According to ML-r2SCAN, the (100) surface plane of II-Ni4Nb2O9 has an IP of 5.60 eV.